ML-r2SCAN+D3 predicts that amorphous Se43As31Si26 (remark: a learned potential made the glass) has a per-atom formation energy of -0.2 eV atom⁻¹.

ML-r2SCAN meta-GGA gives rhombohedral Ta3B2 (space group R3m) a shear modulus μ of 187 GPa.

ML-r2SCAN and r2SCAN+rVV10 gives orthorhombic Ba2La2Se5 (space group Cmce) a static relative permittivity of 18.

ML-r2SCAN+rVV10 with HSE06 band edges gives the trigonal V6C5(10-12)/orthorhombic As2SO6(001) contact (remark: this method failed a lab check) a Schottky barrier to the conduction band of 2.6 eV.

ML-r2SCAN on a learned potential's paths gives Va_Mg migration in trigonal Mg3P6O6N8 (space group P-3) (ion charge: 2, path: the easiest) a migration energy of 1.6 eV.

ML-r2SCAN meta-GGA predicts that amorphous Ni71Ti24Si5 (remark: a learned potential made the glass) has a density of 7.7 g cm⁻³.

ML-r2SCAN meta-GGA predicts that the (201) surface plane of monoclinic Ti4VWN6 (space group Cm) has a surface formation energy of 1.7 J m⁻².

ML-r2SCAN+rVV10 gives orthorhombic Rb3Ag2PSe4 (space group Fdd2) (temperature: 300) an isotopically pure average lattice thermal conductivity at room temperature (r2SCAN, BTE) of 0.27 W m-1 K-1.

ML-PBEsol+U gives triclinic Ag3SnF12 (space group P-1) an optical dielectric constant of 4.7.

an ML model of a dielectric-dependent hybrid+SOC predicts that the KxNa1−xTaO3 (x = 0.5)/LaAlxLu1−xO3 (x = 0.5) heterojunction, strained to BiScO3 (001) (remark: this method failed a lab check) has a ΔEc (LaAl0.5Lu0.5O3 relative to K0.5Na0.5TaO3) of 2.9 eV.

ML-HSE06 hybrid DFT predicts that tetragonal Cu2O(VO3)2 (space group I41/a) has a predicted bandgap of 3.2 eV.

an ML model of the study of a defect (r2SCAN, against HSE06's band edges) predicts that a H interstitial defect in trigonal LaAg2ScTeSe3 (space group P3m1) (remark: further charges may be stable) has a defect formation energy for a midgap Fermi level, minimized over the allowed atomic chemical potentials of 1.3 eV.

ML-r2SCAN meta-GGA predicts that tetragonal LaAlMnGe2 (space group I-4m2) has a ħω_p of 1.9 eV.

ML-r2SCAN+U gives CaCrF5 (space group Immm) a mh* of 12 m_e.

ML-r2SCAN with hybrid band edges gives a-Tm0.7Ba0.3O1.35 on top of Si3Ge (remark: a learned potential made the glass; this method failed a lab check; 4f levels left out) a ΔEc (Tm0.7Ba0.3O1.35 relative to Si3Ge) of 1.7 eV.

ML-HSE06 hybrid DFT gives the (114) surface plane of tetragonal CuSi3Sb2Se2 (space group P-4m2) (from the bulk band edges) a VBM depth below vacuum of 5.1 eV.

ML-HSE06 hybrid DFT predicts that triclinic ZrH8C7N4O8 (space group P1) has a predicted bandgap of 4.3 eV.

ML-r2SCAN meta-GGA predicts that the CaSi/AlSb(001) metal-semiconductor junction has an interface energy of -0.2 J m⁻².

ML-r2SCAN meta-GGA predicts that the (10-10) surface plane of hexagonal HfCsN2 (space group P63/mmc) has an electron work function of 2.1 eV.

ML-r2SCAN meta-GGA gives the (001) surface plane of tetragonal BiScZrO5 (space group P4/nmm) a VBM depth below vacuum of 5.5 eV.

ML-r2SCAN+rVV10 predicts that amorphous Al2O3-HfO2-Ta2O5-MgO (33.3 mol% Al2O3, 14.5 mol% MgO and 11.6 mol% Ta2O5, balance HfO2) (remark: a learned potential made the glass) has a density of 6.3 g cm⁻³.

an ML model of a dielectric-dependent hybrid+SOC predicts that the Ca0.5Pb0.5Sn0.75Ti0.25O3/BaxPb1−xSnO3 (x = 0.5) heterojunction, strained to KSbO3 (001) (remark: this method failed a lab check) has a ΔEc (Ba0.5Pb0.5SnO3 relative to Ca0.5Pb0.5Sn0.75Ti0.25O3) of -1.3 eV.

ML-r2SCAN meta-GGA gives triclinic Te12Ta3WO28 (space group P1) a predicted bandgap of 0.3 eV.

ML-r2SCAN and r2SCAN+rVV10 predicts that rhombohedral LuZn4Ga3Ag4Te3Se9 (space group R-3m) has an optical dielectric constant of 8.0.

ML-r2SCAN+rVV10 with HSE06 band edges predicts that a film of orthorhombic GaO2H(100) on monoclinic ScTaO4(110) has a ΔEv (GaO2H relative to ScTaO4) of -0.6 eV.

ML-r2SCAN+rVV10 predicts that rhombohedral Pb4SnSeS4 (space group R3m) has a shear modulus μ of 30 GPa.

ML-r2SCAN meta-GGA gives the (20-1) surface plane of monoclinic CsSSiSb (space group P21) a surface formation energy of 0.1 J m⁻².

ML-r2SCAN meta-GGA predicts that amorphous SiO2/HfO2 with an oxide layer of 75% Mo and 25% Sn (remark: a learned potential made the glass; this method failed a lab check; the HfO2 is largely crystalline) has a shift in threshold voltage of -0.23 V.

ML-r2SCAN meta-GGA predicts that the (113) surface plane of tetragonal YTiRh2 (space group P4/mmm) has a surface formation energy of 1.6 J m⁻².

ML-r2SCAN meta-GGA predicts that orthorhombic LiIn(CH2)2 (space group Pbcn) has a shear modulus μ of 16 GPa.

ML-r2SCAN+rVV10 predicts that monoclinic Ca2GeS4 (space group P21/m) (remark: without LO-TO splitting) has a highest-frequency Γ mode without LO–TO splitting of 429 cm-1.

ML-r2SCAN meta-GGA predicts that tetragonal K2ScTiTe4 (space group I4/m) has an enthalpy of formation of -1.2 eV atom⁻¹.